Formula, Symmetry, System, Functional, Remark, Result
SnCdP₂, "I4̄2d, No. 122", "neutral cadmium monovacancy (V_Cd), Cd-rich conditions", ML-DFT-r2SCAN, -, formation energy 3.0 eV
CaBi4O, Cmcm, (150) surface, ML-r²SCAN+rVV10, -, work function 3.9 eV
film of CaIr on a-HfSiO₄, -, -, ML-DFT-r2SCAN, a learned potential made the glass, unrelaxed work of separation 2.0 J/m²
YSeF, P213, -, ML-r²SCAN+rVV10, -, estimated band gap 3.4 eV
C3H12N12O3, P-1, -, ML-r²SCAN+rVV10, -, bulk modulus 19 GPa
Co(0001)/single-layer WSSe (Se side down) junction, -, -, ML-r²SCAN+rVV10 with HSE06 band edges, this method failed a lab check, electron barrier 0.9 eV
Ga₃ZnSc₄, "Pmm2, No. 25", -, ML-DFT-r2SCAN, -, plasma frequency 3.3 eV
S₄₈As₃₇Te₁₀Se₅ glass, -, -, ML-DFT-HSE06, a learned potential made the glass, estimated gap without tail states 2.3 eV